ML estimates for known or invented materials (not simulated directly):

## GaN(101̄0)/CuGa₂ interface
ML-r2SCAN meta-GGA results
interface energy E_int: 1.11 J/m^2

## 4H-SiC(0001̄)/TaS₂ interface
ML-r2SCAN meta-GGA results
interface energy E_int: 1.48 J/m^2

## InAs(001)/CuGa₂ interface
ML-r2SCAN meta-GGA results
interface energy E_int: 0.63 J/m^2

## Si(110)/AuPb₂ interface, with Ge segregated at the interface
ML-r2SCAN meta-GGA results
interface energy E_int: 0.79 J/m^2

## diamond(001)/ScNi₂Ga interface
ML-r2SCAN meta-GGA results
interface energy E_int: 3.46 J/m^2

## Ga₂AsSb(110)/Cd interface
ML-r2SCAN meta-GGA results
interface energy E_int: 0.46 J/m^2

## AlAs(001)/NbIr₃ interface
ML-r2SCAN meta-GGA results
interface energy E_int: 1.11 J/m^2

## β-Ga₂O₃(100)/RhTe₂ interface
ML-r2SCAN meta-GGA results
interface energy E_int: 1.24 J/m^2

## c-BN(001)/ReSi interface
ML-r2SCAN meta-GGA results
interface energy E_int: 4.14 J/m^2

## O-terminated diamond(001)/Mo₃Os interface
ML-r2SCAN meta-GGA results
interface energy E_int: -1.49 J/m^2

## Si(111)/MgY interface, with Al segregated at the interface
ML-r2SCAN meta-GGA results
interface energy E_int: -0.59 J/m^2

## GaAs(001)/Rh₂Ge interface
ML-r2SCAN meta-GGA results
interface energy E_int: 0.80 J/m^2

## GaAs(001)/TiC interface
ML-r2SCAN meta-GGA results
interface energy E_int: 0.69 J/m^2

## Ge(110)/YPd₃ interface
ML-r2SCAN meta-GGA results
interface energy E_int: 0.15 J/m^2

## Ge(001)/AuCu interface
ML-r2SCAN meta-GGA results
interface energy E_int: 0.71 J/m^2

## InP(110)/Zr₃Ir interface
ML-r2SCAN meta-GGA results
interface energy E_int: -0.85 J/m^2

## Si(111)/Ti₂Pd₃ interface
ML-r2SCAN meta-GGA results
interface energy E_int: -0.18 J/m^2

## BeTe(001)/PdSn₄ interface
ML-r2SCAN meta-GGA results
interface energy E_int: 0.54 J/m^2

## Ga₂AsSb(110)/Zr interface
ML-r2SCAN meta-GGA results
interface energy E_int: -1.47 J/m^2

## 6H-SiC(0001̄)/FeSn interface
ML-r2SCAN meta-GGA results
interface energy E_int: 2.21 J/m^2

## 6H-SiC(0001)/Ti₂AlC interface
ML-r2SCAN meta-GGA results
interface energy E_int: -1.06 J/m^2

## CrB on AlGaSb2(110)
ML-r2SCAN meta-GGA results
interface energy E_int: 1.74 J/m^2

## c-BN(001)/VSi₂ interface
ML-r2SCAN meta-GGA results
interface energy E_int: 4.16 J/m^2

## ZrSi on Ge(111)
ML-r2SCAN meta-GGA results
interface energy E_int: 0.59 J/m^2